Wherever a method is named below, the value is a machine-learned estimate of what it would give, not a calculation or measurement. Some random noise has been added.

Within the ML-HSE06 approximation, the pair binding energy (neutral charge states, negative if unbound) for the nearest-neighbour configuration of Re substituting for Ge and Sn occupying one Ge site in SiGe, ordered as zinc blende (the real alloy is random) takes the value about 0.5 eV.
The total binding energy (energy released on assembling the neutral cluster from isolated neutral defects) obtained with ML-HSE06 for the P3AsV cluster in silicon is 7.1 eV.
At the ML-HSE06 level, the binding energy (drop in energy from two distant neutral defects to one neutral pair) for a pair of adjacent defects in SiGe, ordered as zinc blende (the real alloy is random) comprising a single Ag atom replacing Si and the Mn interstitial is 1.7 eV.
With ML-HSE06, the defect-pair binding energy for substitutional Sn on the Ge site and an extra B atom between lattice sites side by side in SiGe (remark: all defects neutral) is about 0.4 eV.
